Approximate values from a learned model (not calculations)

[ML-r2SCAN] trigonal barium magnesium copper nitride (Ba3Mg2Cu2N4) (space group P-3m1): electronic contribution to the dielectric constant = 7.99
[ML-HSE06] monoclinic Sr2ZnO2(SeO4) (space group Pm): electronic contribution to the dielectric constant = 3.06
[ML-HSE06] orthorhombic Eu(OH)2Cl (space group Pnma): electronic contribution to the dielectric constant = 3.37
[ML-HSE06] KGaHfS4 (space group I-4): electronic contribution to the dielectric constant = 3.98
[ML-r2SCAN] tetragonal sodium dysprosium tungsten oxide (NaDyW2O8) (space group I-4): electronic contribution to the dielectric constant = 3.81
[ML-r2SCANh] cubic ordered CsKMo0.5W0.5O4 (space group Fd-3m): electronic contribution to the dielectric constant = 2.60
[ML-r2SCAN] orthorhombic Ca5Hf6Si4O25 (space group Cmcm): electronic contribution to the dielectric constant = 3.36
[ML-r2SCAN] tetragonal SrNaTeF (space group P4/nmm): ion-clamped dielectric constant (r²SCAN) = 4.13
[ML-r2SCAN] monoclinic americium vanadium oxide (AmVO4) (space group C2/c): electronic contribution to the dielectric constant = 5.57
[ML-HSE06] trigonal strontium beryllium tungsten nitride (SrBe2WN4) (space group P31c): electronic contribution to the dielectric constant = 5.19
[ML-HSE06] triclinic RbLaThP2S7 (space group P-1): electronic contribution to the dielectric constant = 4.95
[ML-r2SCAN+U and HSE06] rhombohedral MnZr4(PO4)6 (space group R-3): electronic contribution to the dielectric constant = 2.83
[ML-r2SCAN] C5H10Br2O2 (space group P21/c): ion-clamped dielectric constant (r²SCAN) = 2.56
[ML-HSE06] cubic ordered Hf0.5Ti0.5F3 (space group Fm-3m): electronic contribution to the dielectric constant = 2.08
[ML-r2SCAN+U and HSE06] rhombohedral BaCo(SeO4)2 (space group R-3): electronic contribution to the dielectric constant = 3.11
[ML-HSE06] orthorhombic barium yttrium silver sulfide (BaYAgS3) (space group Cmcm): electronic contribution to the dielectric constant = 5.59
[ML-r2SCAN] PrBO3 (space group R-3c): electronic contribution to the dielectric constant = 3.48
[ML-r2SCAN] orthorhombic Cs2RbOCl (space group Cmcm): electronic contribution to the dielectric constant = 2.91
[ML-r2SCAN] orthorhombic CuGaWMo2O8 (space group Cmc21): electronic contribution to the dielectric constant = 7.62
[ML-HSE06] cubic cadmium bromide (CdBr) (space group F-43m): electronic contribution to the dielectric constant = 4.04
[ML-HSE06] Ca5Te4S (space group Immm): electronic contribution to the dielectric constant = 5.56
[ML-r2SCAN+U and HSE06] orthorhombic lanthanum manganese gallium oxide (LaMnGaO5) (space group Pbam): electronic contribution to the dielectric constant = 4.82
[ML-r2SCAN and r2SCAN+rVV10] orthorhombic C2H12F6N2Si (space group Pnnm): electronic contribution to the dielectric constant = 2.01
[ML-HSE06] Li6LaAs3 (space group R-3m): electronic contribution to the dielectric constant = 9.0